Estimates, from a fitted model

For each compound: ML-estimated formation enthalpy [eV per atom]; ML-estimated room-temperature thermal conductivity [W/(m K)]; ML-estimated volume per atom V₀ [Å³/atom]; ML-estimated thermal expansion coefficient α [10⁻⁶ K⁻¹]
CoNi2 = -0.03 139 10.94 13.1
Mn2.8Ga0.94Al0.06 = -0.17 8.1 13.73 16.6
YbAl0.6Co2.4 = -0.30 9.2 14.62 13.6
LiCaP = -1.19 5.1 19.46 16.0
Al3Dy = -0.45 47.6 19.27 15.2
Br5Na3Ni = -1.42 0.94 26.7 32.9
Ba2BiF7 = -3.43 0.86 16.67 19.9
O6TeV3 = -2.19 2.02 13.56 12.7